Machine-learning estimates, not calculations

Formula  Symmetry  System  Theory  Binding energy for neutral pair from neutral constituents (positive if bound) [eV]
alpha-Al$_{2}$O$_{3}$  R-3c  Li interstitial next to Mg replacing Al ($\mathrm{Li_{i}}$–$\mathrm{Mg_{Al}}$)  ML-estimated HSE06  7.96